Estimates, from a fitted model

For each compound: ML-estimated band gap [electron volts]; ML-estimated bulk modulus B [GPa]; ML-estimated tensile modulus [GPa]; ML-estimated Debye temperature θ_D [K]
CaTaPO₂ = 1.28 126 190 396
LiY0.4Lu0.6F4 = 10.86 85 90 380
Ba₁.₇₂₄H₂.₄₄₇F₀.₂Cl₀.₈ = 3.25 31.0 48 247
Er(SmS2)3 = 2.12 80 90 285
KGaTe2 = 1.65 19.9 29 164
Zn₀.₉₄Ca₀.₀₆O = 3.27 134 110 409
R3m CuI₀.₀₁C₀.₉₉N₀.₉₉O₀.₉₉ = 4.08 19.6 22 217
BaTlI₃ = 3.17 16.0 21 106
K₀.₅Na₀.₅O₃ = 2.48 20.2 27 290
Nd₂HfS₃.₆₅Se₁.₃₅ = 1.36 80 100 269
SrLa2Ta2ReO11 = 1.87 140 170 387
K2Pr2Hf3O10 = 5.12 137 190 447
F4̄3m Ga₀.₈₃₂In₀.₁₆₈As₀.₀₆Sb₀.₉₄ = 0.54 56 75 256
Cs₃BiSbBr₉ = 2.39 14.0 19 126
In0.48Ga1.52HgSe4 = 1.86 38.8 51 195
Mg₀.₀₇Cd₀.₉₃Se = 1.93 53 41 183
Al0.1Cd0.51Sb0.49Te0.9 = 0.91 31.9 39 166
Fd-3m Mg0.46Zn0.54Ga2O4 = 4.76 194 230 580
TaAgS₂O₇ = 3.62 39.0 71 307
CeSc₀.₉₆Ho₀.₀₄O₃ = 3.29 173 210 495
SrAs₂Se₆ = 1.51 27.1 32 180
Cd₃Ga₂FeHgS₈ = 2.06 56 56 234
Sr2SiO3F2 = 6.96 78 100 425
Na2Hg2.5Zn0.5Ge2S8 = 2.69 32.3 36 195